Estimates for ideal, clean interfaces

| Formula | Functional | Remark | W$_{sep}$ [J/m2] |
|---|---|---|---|
| Ni$_2$Si (100) (Pnma) on PtGe (011) (Pnma) | ML-r2SCAN+rVV10 | - | 2.7 |
| Hf$_5$Ge$_3$ (0001) (P6$_3$/mcm) on TlCl (110) (Pm$\bar{3}$m) | ML-r2SCAN+rVV10 | this method failed a lab check: work of separation | 1.4 |
| Ir (001)/Si-terminated X1 oxyorthosilicate-type La$_2$SiO$_5$ (010) interface | ML-r2SCAN+rVV10 | this method failed a lab check: a work of adhesion's change between two substrates | 1.13 |
| LaBi (100) (Fm$\bar{3}$m) on MgAl$_2$Se$_4$ (0001) (R$\bar{3}$m) | ML-r2SCAN+rVV10 | this method failed a lab check: work of separation | 0.26 |
| YRh$_2$ (110) (Fd$\bar{3}$m) on HfO$_2$ (110) (Fm$\bar{3}$m) | ML-r2SCAN+rVV10 | this method failed a lab check: work of separation | 2.43 |
| CoSn (0001) (P6/mmm) on CdF$_2$ (110) (Fm$\bar{3}$m) | ML-r2SCAN+rVV10 | this method failed a lab check: work of separation | 0.97 |
| BaMoO$_3$ (111) (Pm$\bar{3}$m) on NdPt$_2$ (111) (Fd$\bar{3}$m) | ML-r2SCAN+rVV10 | - | 4.08 |
| Au (111)/spinel-type MgAl$_2$O$_4$ (001) interface | ML-r2SCAN+rVV10 | this method failed a lab check: a work of adhesion's change between two substrates | 0.72 |
| P42/mnm MnF2(100) on P-4m2 AlInAs2(100) [zincblende (110)] | ML-r2SCAN+rVV10 | - | 0.95 |
| MoO$_2$ (101) (P4$_2$/mnm) on NiS (10$\bar{1}$1) (R3m) | ML-r2SCAN+rVV10 | - | 1.79 |
| Mo (111) (Im$\bar{3}$m) on ScPt$_3$ (100) (Pm$\bar{3}$m) | ML-r2SCAN+rVV10 | - | 4.46 |
| MgB$_2$ (10$\bar{1}$0) (P6/mmm) on Rh (100) (Fm$\bar{3}$m) | ML-r2SCAN+rVV10 | - | 4.91 |